None of the values below was calculated or measured; each is a machine-learned estimate of what the named method would yield. Some random noise has been added.

Our surrogate HSE06 estimate of the binding energy (neutral pair relative to its separate neutral parts, positive if bound) for Ge (Fd-3m) containing the O_i defect and N at a site normally held by Ge as nearest neighbours is 1.5 eV.
For the Ru_i defect next to one Co atom in an interstitial position in Ge, the surrogate HSE06 defect binding energy (pair and separate parts all uncharged, positive means bound) is 1.21 eV.
Note that the surrogate HSE06 pairing energy (isolated neutral defects minus neutral pair, positive if bound) for Hf occupying one Si site as a nearest neighbour of one Ni atom in an interstitial position in SiGe (F-43m) is about 0.6 eV.
Applied to SiGe with Li at a site normally held by Si sitting right next to a single Ge vacancy, surrogate HSE06 gives the defect binding energy (pair and separate parts all uncharged, positive means bound) as 1.8 eV.
For Sc at an interstitial site with substitutional Re on the Si site as its nearest neighbour in Si (Fd-3m), the surrogate HSE06 neutral-state binding energy is 1.85 eV.
For a complex of one Cl atom in place of a host Si atom and one Ta atom in place of a host Si atom at nearest-neighbour separation in Si (Fd-3m), the binding energy (separated minus paired, all defects neutral) expected from surrogate HSE06 is 2.25 eV.
As for one Cu atom in an interstitial position bound to a vacancy whose nearest neighbours include two C in Ge (Fd-3m), the neutral-interstitial binding energy with surrogate HSE06 comes out at 3.8 eV.
Evaluating the neutral-pair binding energy for Sr on the Si sublattice in the first coordination shell of vanadium substituting for Si in SiGe (F-43m) with surrogate HSE06 gives 1.4 eV.
In this work, the total binding energy (neutral cluster relative to all its separate neutral parts, positive if bound) for a vacancy decorated with one Ge and one C on adjacent substitutional sites in Si (Fd-3m) at the surrogate HSE06 level is about 0.9 eV.
